# Values estimated by a neural network for known or invented materials

With ML-r²SCAN+rVV10 with HSE06 band edges, we obtain for the 1T-TaS2/ML germanium monosulfide contact (remark: this method failed a lab check) a Φ_Bn of 1.9 eV.
Calculations on the tin(101)/ML zirconium nitride chloride contact with ML-r²SCAN+rVV10 with HSE06 band edges (remark: this method failed a lab check) yield a Φ_Bn of 0.2 eV.
With ML-r²SCAN+rVV10 with HSE06 band edges, we obtain for monolayer Bi2Te3 on Cd(0001) (remark: this method failed a lab check) a Φ_Bn of -0.8 eV.
With ML-r²SCAN+rVV10 with HSE06 band edges, we obtain for the zinc(10-10)/ML molybdenum diselenide contact (remark: this method failed a lab check) a Φ_Bn of 0.7 eV.
Calculations on the palladium ditelluride/ML molybdenum ditelluride contact with ML-r²SCAN+rVV10 with HSE06 band edges (remark: this method failed a lab check) yield a Φ_Bn of 0.8 eV.
Calculations on the antimony(0001)/ML MoSi2N4 contact with ML-r²SCAN+rVV10 with HSE06 band edges (remark: this method failed a lab check) yield a Φ_Bn of 0.6 eV.
With ML-r²SCAN+rVV10 with HSE06 band edges, we obtain for monolayer SnSe2 on Pb(110) (remark: this method failed a lab check) a Φ_Bn of 0.1 eV.
Calculations on the titanium(0001)/ML platinum diselenide contact with ML-r²SCAN+rVV10 with HSE06 band edges (remark: this method failed a lab check) yield a Φ_Bn of 1.5 eV.